Machine-learning estimates, not calculations

Cmcm Nb2B3(010) on P4/nmm PbClF(001) by ML-predicted r²SCAN+rVV10 (remark: this method failed a lab check: work of separation) => interfacial work of separation 1.19 J/m²
Mg(10-10) on top of TmTl(111) by ML-predicted r²SCAN+rVV10 => interfacial work of separation 1.6 J/m²
Yb(111) on top of TaAs2(20-1) by ML-predicted r²SCAN+rVV10 => interfacial work of separation 2.33 J/m²
C2/m As2Te3(201) on P213 FeSi(100) by ML-predicted r²SCAN+rVV10 => interfacial work of separation 1.67 J/m²
F-43m ZrCoBi(110) on P212121 GeF2(011) by ML-predicted r²SCAN+rVV10 => interfacial work of separation 1.36 J/m²
hexagonal YSi2(10-10) on top of Li(111) by ML-predicted r²SCAN+rVV10 => interfacial work of separation 1.95 J/m²
HfB12(100) on top of HfW2(100) by ML-predicted r²SCAN+rVV10 => interfacial work of separation 5.99 J/m²
Cr2AlC(0001) on top of NiSi(111) by ML-predicted r²SCAN+rVV10 => interfacial work of separation 4.92 J/m²
BaAg5(10-10) on top of AlTaO4(010) by ML-predicted r²SCAN+rVV10 (remark: this method failed a lab check: work of separation) => interfacial work of separation 1.18 J/m²
Mg(10-10) on top of Li3N(11-20) by ML-predicted r²SCAN+rVV10 (remark: this method failed a lab check: work of separation) => interfacial work of separation 1.34 J/m²
BaSrTi2O6(110) [perovskite (100)] on top of Cu3TaSe4(100) by ML-predicted r²SCAN+rVV10 => interfacial work of separation 0.97 J/m²
PtAs2(100) on top of LaAsTe(101) by ML-predicted r²SCAN+rVV10 => interfacial work of separation 0.85 J/m²